These calculated values have been blurred a little, so none is exact

| Crystal | Space group | Case | Theory | Remark | Result |
|---|---|---|---|---|---|
| bixbyite In2O3 | Ia-3 | Si substituting for In as a nearest neighbour of Mo substituting for In | approximate HSE06 | - | association energy for Mo_In(+3) + Si_In(+1) → Mo_In–Si_In(+4) -0.92 eV |
| β-Ga2O3 | - | Li in place of one Ga atom paired with substitutional Zr on the Ga sublattice | approximate HSE06 | - | 0/-1 ionization level above the VBM 0.79 eV |
| rock-salt MgO | - | Ti replacing a Mg atom | approximate HSE06 | - | transition level for +2/+1 relative to the VBM 3.69 eV |
| InGaZnO4 | P2/m | V_Zn vacancy beside Li replacing a Zn atom, an ordered alloy | approximate HSE06 | - | energy of the -2/-3 transition above the valence band top 1.95 eV |
| theta-Al2O3 | C2/m | Ga_Al substitutional defect in the first coordination shell of a vacant O site | approximate HSE06 | - | thermodynamic charge transition level (-1/-2) from the valence band 6.26 eV |
| anatase TiO2 | - | V_Ti vacancy beside substitutional Nb on the Ti sublattice | approximate HSE06 | the host may rearrange around Nb_Ti–v_Ti(0); the host may rearrange around v_Ti(0) | neutral complex dissociation energy 2.59 eV |
| β-Si3N4 | - | nearest-neighbour pair of P on the Si sublattice and B at a site normally held by Si | approximate HSE06 | - | energy released by the reaction B_Si(0) + P_Si(+1) → B_Si–P_Si(+1) 0.28 eV |
| alpha-quartz SiO2 | - | C on the O site paired with C on the O site | approximate HSE06 | C_O–C_O(-4) may not be converged | association energy for C_O(-2) + C_O(-2) → C_O–C_O(-4) -2.58 eV |